Estimated by a model fitted to DFT

According to ML-r2SCAN+rVV10, Fm-3m CaTe(100) on Pbcn AlTaO4(001) has an ideal work of separation of 0.9 J/m². At the ML-r2SCAN+rVV10 level, a film of hexagonal Hf3Al3C5(0001) on rhombohedral AlF3(0001) (remark: this method failed a lab check: work of separation) shows an ideal work of separation of 1.87 J/m². At the ML-r2SCAN+rVV10 level, Fd-3m Bi2Ir2O7(111) on P63/mmc Os(0001) shows an ideal work of separation of 3.21 J/m². According to ML-r2SCAN+rVV10, a film of tetragonal NbPd3(101) on tetragonal MoO2(100) has an ideal work of separation of 2.98 J/m². According to ML-r2SCAN+rVV10, a film of orthorhombic CaAg(111) on hexagonal NbSe2(0001) has an ideal work of separation of 1.84 J/m². At the ML-r2SCAN+rVV10 level, the ThO2(110)–Ni(111) interface (remark: this method failed a lab check: a work of adhesion's change between two substrates) shows an ideal work of separation of 1.3 J/m². At the ML-r2SCAN+rVV10 level, Pmmn Ag3Sn(001) on P63/mmc BN(0001) (remark: this method failed a lab check: work of separation) shows an ideal work of separation of 0.35 J/m². At the ML-r2SCAN+rVV10 level, P-62m Pt2Ge(10-11) on Fm-3m CaO(100) (remark: this method failed a lab check: work of separation) shows an ideal work of separation of 1.36 J/m².